Rough figures, taken from calculations and perturbed at random.

With approximate dielectric-dependent hybrid with spin–orbit coupling, the valence band lineup (β-AlGaO₃ measured from β-Al₀.₂₅In₀.₂₅Ga₁.₅O₃) for the β-AlGaO₃/β-Al₀.₂₅In₀.₂₅Ga₁.₅O₃ heterojunction on a (010) β-Ga₂O₃ substrate (remark: this method failed a lab check: barrier for holes) is 0.1 eV.
The E_b(sol–vac) (attraction positive) obtained with approximate r²SCAN for vacancy-mediated In diffusion on the Ru sublattice in Ru (P6₃/mmc, hcp) is about 0.60 eV.
For the pair binding energy (neutral defects, positive means attraction) for La on Zr's site next to W on Hf's site in HfZrO4 (Pc, an ordered alloy), the approximate HSE06 value is 3.16 eV.
The approximate r2SCAN+rVV10 with HSE06 band edges prediction for the conduction band lineup (LaBr₃ measured from BN) of a LaBr₃(101̄0) [P6₃/m]/BN(111)B [F4̄3m] heterostructure is about -3.5 eV.
System: Mg on Al's site in α-Al2O3 (R-3c); functional: approximate HSE06; acceptor level (0/1-) above E_v: 1.0 eV.
Turning to a vacancy of Ge next to a vacancy of Ge in diamond-cubic Ge (Fd-3m), the approximate HSE06 triple acceptor level (2-/3-) above E_v amounts to about 0.13 eV.
What does approximate r2SCAN+rVV10 with HSE06 band edges give for the valence band lineup (MoSe₂ measured from TiNBr) of TiNBr on MoSe2 (remark: unreliable, as it has next to no gap; this method failed a lab check: barrier for holes)? about 1.26 eV.
For reference, the approximate HSE06 pair binding energy (E_F at the VBM, positive means attraction) for the complex formed by Be on the Ga site and Se on the As site in zincblende GaAs (F4̄3m) is about -0.13 eV.
In the approximate HSE06 description of vacancy-mediated Cd diffusion on the Ca sublattice in CaF₂ (Fm3̄m, fluorite-type, q = -2), the migration barrier in all three dimensions is 2.65 eV.
What does approximate r2SCAN (Ansatz, on VASP's structure) give for the impurity segregation energy from the bulk of Se_Si at the a-Ti₀.₅₀Si₀.₅₀/Si contact (sample 14, plane 2, site 2, neighbours: 2 Ti, 3 Si)? about -2.02 eV.
The table lists the approximate r²SCAN grain-boundary segregation free energy ΔG_seg for Au in the Ni matrix (T = 400 K) as -0.91 eV.
Method: approximate r²SCAN; property: unrelaxed W_sep; structure: Cu on amorphous ZrO2 (remark: a learned potential made the glass); value: 1.31 J/m².
